Machine-learning estimates, not calculations

Crystal & Symmetry & System & Method & Result \\
\hline
ZnSe & F-43m & As interstitial carrying total charge +1, zinc-blende & estimated r2SCAN & long-range migration barrier 0.61 eV \\
diamond cubic Si & Fd-3m & complex of Au in place of one Si atom and Sc substituting for Si & estimated HSE06 & binding energy (positive if they attract) (Fermi level at the conduction band's bottom) 0.74 eV \\